# Machine-learning estimates for possibly hypothetical materials (not first-principles results)

ML-DFT-r2SCAN run on amorphous La49Si35Hf16 oxide (remark: a learned potential made the glass) finished: per-atom formation energy = -3.42 eV atom⁻¹
ML-r²SCAN+rVV10 run on C13H15Cl4VO4 (P21) finished: formation energy per atom = -0.44 eV atom⁻¹
ML-DFT-r2SCAN run on Ir (Fm-3m), dilute Si impurity finished: heat of solution with respect to the pure elemental solute = -0.43 eV
ML-r²SCAN+rVV10 with HSE06 band edges run on CuIn3P2Te2 (P-4m2), substitutional Se on the P site (Se_P) (remark: further charges may be stable) finished: (−/0) level relative to the valence band maximum = 0.95 eV
ML-r²SCAN+rVV10 run on amorphous magnesium tin oxide (Mg0.86Sn0.14O1.14) (remark: a learned potential made the glass) finished: modulus of elasticity = 130 GPa
ML-HSE06 + spin-orbit coupling run on In0.5Al0.5As/aluminum arsenide interface, (001) orientation, at the in-plane lattice constant of GaAs (remark: this method failed a lab check) finished: conduction band offset of the second layer with respect to the first layer = 0.00 eV
ML-DFT-HSE06 run on InGaF6 (Pn-3), F-site vacancy (V_F) (remark: further charges may be stable) finished: (0/+) level relative to the valence band maximum = 5.60 eV
ML-r²SCAN with HSE06 band edges run on KBaYSi2O7 (P21/c), La on Ba's site, in the growth that favours it most (remark: further charges may be stable) finished: midgap formation energy = -0.71 eV